Surrogate-model predictions

Within ML-estimated HSE06, a Cr atom at an interstitial site next to interstitial O in monoclinic ZrO2 is found to have a binding energy (positive if they attract) (Cr_i(+3) + O_i(+1) → Cr_i–O_i(+4)) of -0.31 eV. Within ML-HSE06, Ta on Si's site next to a vacancy of Si in sinoite (Si2N2O) is found to have an association energy for Ta_Si(+1) + v_Si(-1) → Ta_Si–v_Si(0) of 2.81 eV. One Sr atom in place of a host Ge atom adjacent to the Ti_Ge substitutional defect in hexagonal GeO2 was studied in estimated HSE06, where its association energy for Sr_Ge(0) + Ti_Ge(0) → Sr_Ge–Ti_Ge(0) equals 0.85 eV. Y occupying one Sn site immediately neighbouring Ca on the Sn sublattice in cassiterite (SnO2) was studied in ML-HSE06, where its binding energy in the neutral charge state equals 1.28 eV. The B_N substitutional defect immediately neighbouring Ga on the B sublattice in bulk hexagonal BN was studied in ML-predicted HSE06, where its neutral complex dissociation energy equals 0.66 eV. Within ML-predicted HSE06, a nearest-neighbor pair of In substituting for Ga and substitutional As on the Ga sublattice in zinc-blende GaP (F-43m) is found to have a binding energy in the neutral charge state of 0.14 eV. Within estimated HSE06, N at an interstitial site paired with the Lu-on-Hf substitution at nearest-neighbour distance in monoclinic HfO2 is found to have an energy released by the reaction Lu_Hf(-1) + N_i(-3) → Lu_Hf–N_i(-4) of -0.39 eV. Ge replacing a Si atom next to an extra, interstitial Be atom in 4H-SiC was studied in estimated HSE06, where its pair binding energy for a Fermi level at the conduction band's bottom equals 0.03 eV.